Estimates for ideal, clean interfaces

Within ML-estimated r2SCAN+rVV10, Cu3Au(111) on CaCO3(10−14) (calcite structure) (remark: this method failed a lab check: a work of adhesion's change between two substrates) is found to have a work of interfacial separation per unit area of 0.6 J m⁻².
a hexagonal Ta2AlC(0001)/hexagonal Dy(10-10) junction was studied in ML-estimated r2SCAN+rVV10, where its interface separation energy equals 3.3 J m⁻².
an antifluorite Na2O(111)/rhombohedral MoS2(0001) junction was studied in ML-estimated r2SCAN+rVV10, where its interface separation energy equals 0.4 J m⁻².
Within ML-estimated r2SCAN+rVV10, Cmcm HfGe2(001) on I-42d AgAlTe2(110) (remark: this method failed a lab check: work of separation) is found to have an interface separation energy of 0.8 J m⁻².